Y3Mg7Zr5In3Ni6 in P4/mmm | ML-r2SCAN | plasma frequency: 2.22 eV
CuAu4Zn5 in #123 | ML-r2SCAN | plasma frequency: 8.70 eV
MnPd6Ge in P4/mmm | ML-r2SCAN | plasma frequency: 4.20 eV
Y2In4PdMg3 in #115 | ML-r2SCAN | plasma frequency: 4.32 eV
La2Pt2In3Sn in #8 | ML-r2SCAN | plasma frequency: 3.21 eV
BaMg4Zn4 in #137 | ML-r2SCAN | plasma frequency: 3.92 eV
Cu4NbF in C2/m | ML-r2SCAN | plasma frequency: 3.83 eV
W6VCo in #164 | ML-r2SCAN | plasma frequency: 4.03 eV